formula	symmetry	functional	N(EF) [per eV per atom]
In3SnGe2Rh12N6	Amm2	ML-DFT (r2SCAN)	0.386
InTaTb2	P4/mmm	ML-DFT (r2SCAN)	0.77
Ga4Cu3ZrCa2	P-4m2	ML-DFT (r2SCAN)	0.484
MnTiSr4	P6/mmm	ML-DFT (PBEsol)	1.09